Crystal	Functional	Remark	Estimated Tauc gap [eV]
amorphous Ge41Se27Sn32	ML-r2SCAN with HSE06's shift	a learned potential made the glass; this method failed a lab check	0.30